About these data: all values are estimated by a machine-learned model of the named method and are neither calculated nor measured. Some random noise has been added.

With the estimated DFT-r2SCAN functional, the segregation energy (energy change on moving the dopant from inside the semiconductor to its most stable interface site) for interstitial W where Mo₂B meets Ge(111) (remark: an idealized interface) works out to -3.4 eV.
[estimated DFT-r2SCAN] The dopant segregation energy for an interface between Y₅Sn₃ and Si(001) containing Sb at a site normally held by Si (remark: an idealized interface) is -1.1 eV.
[estimated DFT-r2SCAN] The interface segregation energy for a single Al atom replacing Si at the interface of Os (hcp) on Si(110) (remark: an idealized interface) is about -1.53 eV.
The value we adopt for the estimated DFT-r2SCAN interfacial dopant segregation energy of a substitutional In atom sitting between the Pt₂Sn₃ film and the Si(110) surface (remark: an idealized interface) is -1.4 eV.
The segregation energy obtained with estimated DFT-r2SCAN for an interstitial Ti atom at the Os (hcp)/Si(001) interface (remark: an idealized interface) is -2.2 eV.
Here the interface segregation energy (referenced to the dopant inside the semiconductor, negative if the best interface site attracts it) for an interface between LaGe (relaxed from COD 7222537) and Si(111) containing the Ta interstitial (remark: an idealized interface) is given by estimated DFT-r2SCAN as -1.8 eV.
